formula, functional, volumetric mass density [g/cm^3]
amorphous Al0.45Ta0.42Si0.13O1.98, an ML model of a learned potential, 4.88
amorphous Si75Al20Y5 oxide, an ML model of a learned potential, 2.39
amorphous Ga0.64Al0.23Mg0.13O1.44, an ML model of a learned potential, 3.84
amorphous Al0.48Ge0.34Sr0.18O1.58, an ML model of a learned potential, 3.46
amorphous As11S89, an ML model of a learned potential, 2.22
amorphous La0.66Si0.29Sc0.05O1.65, an ML model of a learned potential, 5.26
amorphous As25Ge22Te21S32, an ML model of a learned potential, 4.03
"amorphous germanium-tellurium-selenium (20 at.% Ge, 30 at.% Te and 50 at.% Se)", an ML model of a learned potential, 4.54
amorphous Ta0.89Y0.11Ox, an ML model of a learned potential, 6.09
"amorphous germanium-antimony-selenium (30 at.% Ge, 10 at.% Sb and 60 at.% Se)", an ML model of a learned potential, 4.54
amorphous Ta54As30Sc16 oxide, an ML model of a learned potential, 5.50
amorphous Sb89Ti11 oxynitride with 35% N, an ML model of a learned potential, 5.13
amorphous Si44Al33Sr18Y5 oxide, an ML model of a learned potential, 3.01
amorphous lanthanum silicon yttrium oxynitride (La0.58Si0.28Y0.14O1.036N0.403), an ML model of a learned potential, 5.34
amorphous Ge0.34Te0.25As0.21Se0.2, an ML model of a learned potential, 4.89
amorphous Se0.81Sb0.12As0.07, an ML model of a learned potential, 4.51
amorphous Si0.72Al0.15Ta0.13O1.99, an ML model of a learned potential, 2.87
amorphous Sc62Sb38 oxynitride with 9% N, an ML model of a learned potential, 4.42
amorphous Sr51As44Al5 oxynitride with 17% N, an ML model of a learned potential, 4.25
amorphous silicon-tellurium (25 at.% Si and 75 at.% Te), an ML model of a learned potential, 4.58
amorphous tantalum silicon strontium oxynitride (Ta0.55Si0.28Sr0.17O1.052N0.702), an ML model of a learned potential, 6.05
amorphous Se0.42As0.27Sb0.16Ga0.15, an ML model of a learned potential, 4.96
amorphous Si0.45Ta0.37Y0.1Ti0.08O2.13, an ML model of a learned potential, 4.44
amorphous Al60Si32Sc8 oxide, an ML model of a learned potential, 2.72